A fitted model's guesses for possibly hypothetical materials (not simulated directly):

ML-r2SCAN with HSE06 band edges gives the Li_Mg defect in cubic ordered Mg0.75Zn0.25S (P-43m) (remark: further charges may be stable) an E(0/-1) - E_VBM of 1.19 eV. ML-DFT-r2SCAN gives ScRh on Ge(001) a γ_int of 0.59 J/m². ML-RPBE gives the (11-21) surface of VPd2 (P6422) an oxygen adsorption energy calculated with the RPBE functional of -1.35 eV. ML-r2SCAN+rVV10 gives Al3FeB4H16 (C2/c) an estimated electronic band gap of 1.11 eV. ML-r2SCAN+rVV10 predicts that rhombohedral Ra5Ti4SiB10O30 (R-3c) has a B_0 of 102 GPa. ML-DFT-r2SCAN predicts that (Pa,B)O_x-inserted amorphous SiO2/HfO2 (inserted cations: 75% Pa, 25% B) (remark: a learned potential made the glass; this method failed a lab check; the HfO2 is largely crystalline) has a threshold-voltage change (ΔV_TH) of -0.235 V. ML-DFT-r2SCAN predicts that orthorhombic UCuNaS3 (Cmcm) has a rigidity modulus of 21.5 GPa. ML-r2SCAN+rVV10 predicts that tetragonal TiCd2Cs2Se4 (P42/mcm) has an effective mass of electrons of 1.36 m_e. ML-DFT-r2SCAN predicts that hexagonal In3IrRh2La3 (P-62m) has a rigidity modulus of 27.6 GPa. ML-DFT-r2SCAN gives D8m V5Si3 a room-temperature resistivity of 61 μΩ-cm. ML-DFT-r2SCAN gives rhombohedral Ta8NiC4S8 (R-3m) a formation energy from the elements of -0.98 eV/atom. ML-HSE06+SOC predicts that InAs/Hg0.0625Zn0.9375Te on InP(110) (remark: this method failed a lab check) has a valence-band offset (InAs minus Hg0.0625Zn0.9375Te) of 0.03 eV.